{"compound": "PtAuGe3", "space_group": "C2/m", "system": "(100) surface", "method": "ML-RPBE", "ΔE_H (RPBE) [eV]": 0.1}